Learned estimates of DFT results for materials that may not exist (not calculations):

At the ML-r2SCAN meta-GGA level, HfSc₃ in Pmm2, #25 shows a mass density of 5.44 g cm⁻³.